Machine-learning estimates for possibly hypothetical materials

hexagonal CaCdGe (space group P63/mmc, no. 194) | ML-r2SCAN | reflectance (450 nm) 56.0 %
cubic Pb4OS3 (space group P4332, no. 212), F replacing S | ML-r2SCAN with HSE06 band edges (remark: further charges may be stable) | transition level below conduction band (0/-1) 0.08 eV
orthorhombic Na2CoCl4 (space group Pnma, no. 62) | ML-r2SCAN+U+rVV10 | electron density of states mass 16.2 m_e
monoclinic ScAs2 (space group C2/c, no. 15) | ML-r2SCAN | elastic constant (C66) 47.5 GPa
orthorhombic BiMn5(AsO4)6 (space group Pmm2, no. 25) | ML-r2SCAN+U | elastic constant (C44) 49.8 GPa
CrSb2 (space group C2/m) | ML-r2SCAN | density 7.02 g/cm³
NiSiSe4 (space group P2/m) | ML-r2SCAN | Poisson ratio 0.258
Zr3In2Al (space group P4/mmm) | ML-r2SCAN | unscreened plasma energy of free electrons 4.60 eV
BaCaLaPaAs4 (space group R-3m) | ML-r2SCAN + spin-orbit coupling | valence spin splitting coefficient α 0.0000 eV Å
orthorhombic BaCaMnS3 (space group Cmcm, no. 63) | ML-HSE06 | reflectance below the gap 0.139
tetragonal BaAuZnAs2 (space group I-4m2, no. 119) | ML-r2SCAN | least unscreened plasma energy over polarisations 2.84 eV
C9H20N2O4 (space group Cmc21) | ML-r2SCAN shifted to the HSE06 gap | refractive index at 589 nm (along c) 1.57